* indium orthovanadate (InVO₄) [P2/c, no. 13], fluorine on the oxygen site (F_O): ML-r2SCAN with HSE06 band edges (remark: further charges may be stable) (+1/0) CTL above the VBM 2.39 eV